# Learned estimates of DFT results for possibly hypothetical materials (not calculations)

compound, space group, case, functional, result
CsInC4, "P6/mmm, No. 191", "neutral cesium vacancy, Cs-rich conditions", ML-r2SCAN, formation energy of the unrelaxed defect 2.11 eV
Te2SnS3, "P-3m1, No. 164", -, ML-r²SCAN+rVV10, calculated density 4.96 g/cc
LaAgBiPO4, R3m, -, ML-r²SCAN shifted to the HSE06 gap, photon energy at which the direct absorption coefficient reaches 1 μm⁻¹ 2.71 eV
Cs2SnSe4, "Cm, No. 8", -, ML-r²SCAN+rVV10, cv at 298 K 0.240 J g⁻¹ K⁻¹
MgBeGe2P4, "I-4, No. 82", -, ML-r2SCAN, phonon free energy Fph(50 K) 54.1 meV per atom
Fe(110) on top of WC-terminated W2C(110), -, -, ML-r²SCAN+rVV10, interlayer distance at the interface 1.42 angstrom
Cu3SrZn4F16, "Cm, No. 8", -, ML-r2SCAN, estimated volume deformation potential of the band gap aV 1.32 eV
YCr6Ge6, "R3m, No. 160", -, ML-r2SCAN, 450 nm reflectance 47.7 %